crystal & symmetry & system & theory & result \\
\hline
Ni$_{2}$Sb & Cmc2$_{1}$ & - & ML-r²SCAN & shear-wave speed c$_{s}$ 2.45 km s⁻¹ \\
Ta$_{10}$V$_{12}$Ge$_{7}$Mo$_{6}$C$_{15}$ & P4/mmm & - & ML-r²SCAN & net magnetization 0.000 μ_B/atom \\
BaCrF$_{6}$ & R$\bar{3}$m & - & ML-r²SCAN & d ln M/d ln V 0.06 \\
BaNa2MgAs2 & Ibam & at 300 K & ML-r2SCAN+rVV10 & median τ$_{ph}$ (heat carriers) 8.5 ps \\